Estimated by a model fitted to DFT

Pmmn Cu3Al(001) on Pnma LaAsTe(001) / ML-estimated r²SCAN+rVV10 (remark: this method failed a lab check: work of separation) / W_sep: 1.4 J/m^2
ZrRu(110) on Co2FeSi(110) / ML-estimated r²SCAN+rVV10 / W_sep: 4.3 J/m^2
CuS2(110) on In(101) / ML-estimated r²SCAN+rVV10 / W_sep: 1 J/m^2
K(110) on ScB12(110) / ML-estimated r²SCAN+rVV10 / W_sep: 1.5 J/m^2
Cu3Au(111) coating on B-terminated ZrB2(0001) / ML-estimated r²SCAN+rVV10 (remark: this method has passed no lab check, and failed one on pairs that react) / W_sep: 3.5 J/m^2
CuPd(110) coating on Nb2O5(100) / ML-estimated r²SCAN+rVV10 (remark: this method failed a lab check: a work of adhesion's change between two substrates) / W_sep: 1.1 J/m^2
Fm-3m Ni(100) on Pca21 HfO2(100) / ML-estimated r²SCAN+rVV10 (remark: this method failed a lab check: work of separation) / W_sep: 1.9 J/m^2
VTc(110) on ZnGa2O4(110) / ML-estimated r²SCAN+rVV10 (remark: this method failed a lab check: work of separation) / W_sep: 2.2 J/m^2
NiMnSb(110) on PbZrO3(100) / ML-estimated r²SCAN+rVV10 (remark: this method failed a lab check: work of separation) / W_sep: 1.1 J/m^2
Pmmn Cu3Sn(100) on P-6m2 MoC(10-10) / ML-estimated r²SCAN+rVV10 / W_sep: 3.1 J/m^2
Fdd2 Sr3As4(010) on P63/m Si3N4(10-10) / ML-estimated r²SCAN+rVV10 / W_sep: 1.8 J/m^2
Nb2AlC(0001) on Si(111) / ML-estimated r²SCAN+rVV10 (remark: this method failed a lab check: work of separation) / W_sep: 3.8 J/m^2